A fitted model's guesses (not simulated directly)

RbSc(SO3)(SO4) (R-3m) was studied in ML-r²SCAN, where its ΔEf equals -2.16 eV atom⁻¹. MgNiO6 (R-3m) was studied in ML-r2SCAN+U+rVV10, where its ΔEf equals -0.85 eV atom⁻¹.